Estimated by a model fitted to DFT

| Formula | System | Theory | Remark | (0/-2) level measured from the valence band maximum [eV] |
|---|---|---|---|---|
| monoclinic HfO2 | P replacing a Hf atom paired with interstitial Li | estimated HSE06 | shallow levels aren't counted | 4.6 |